ML-r2SCAN meta-GGA gives AlLiSSe (R-3, No. 148) an electron polaron binding of 59 meV.
ML-r2SCAN meta-GGA predicts that LaO4P (P21/c, No. 14) has an electron polaron binding of 349 meV.
ML-r2SCAN meta-GGA gives AuO4Sb (C2/c, No. 15) an electron polaron binding of 138 meV.
ML-r2SCAN meta-GGA predicts that O4PRh (Cmcm, No. 63) has an electron polaron binding of 101 meV.
ML-r2SCAN meta-GGA predicts that CdCl2·H2O (C2/m, No. 12) has an electron polaron binding of 93 meV.
ML-r2SCAN meta-GGA predicts that Ba2Sr2P2O (C2/m) has an electron polaron binding of 47 meV.
ML-r2SCAN+rVV10 and r2SCAN predicts that Zn3SbTe11P3 (C2) has an electron polaron binding of 10 meV.
ML-r2SCAN meta-GGA gives AsKTe (Pnma, No. 62) an electron polaron binding of 19 meV.
ML-r2SCAN meta-GGA predicts that AlMg2NbO6 (R-3m, No. 166) has an electron polaron binding of 297 meV.
ML-r2SCAN+rVV10 and r2SCAN gives Yb2P7I (P21/m) an electron polaron binding of 9 meV.
ML-r2SCAN meta-GGA predicts that AlGaAg2O4 (R-3c) has an electron polaron binding of 57 meV.
ML-r2SCAN meta-GGA predicts that Ag2Ga2Te3S (C2) has an electron polaron binding of 5 meV.
ML-r2SCAN meta-GGA predicts that La5Li3S24Sc10 (F-43m, No. 216) has an electron polaron binding of 79 meV.
ML-r2SCAN meta-GGA predicts that BiF3 (Fd-3m, No. 227) has an electron polaron binding of 272 meV.
ML-r2SCAN meta-GGA predicts that H6LiNa2Rh (P-1, No. 2) has an electron polaron binding of 134 meV.
ML-r2SCAN+rVV10 and r2SCAN predicts that SrSb2O4 (C2/m) has an electron polaron binding of 164 meV.